Within ML-r²SCAN and PBEsol+U, tetragonal MnNd2BaO5 (I4/mcm, No. 140) is found to have a static dielectric constant of 26.4.
Within ML-r2SCAN, tetragonal TlIO4 (thallium metaperiodate) (I41/a, No. 88) is found to have a static dielectric constant of 14.1.
Within ML-r²SCAN+U and HSE06, triclinic Ru2Te3O9 (P1, No. 1) is found to have a static dielectric constant of 13.1.
Within ML-r2SCAN, ScGaAl2O6 (P21/m) is found to have a static dielectric constant of 13.0.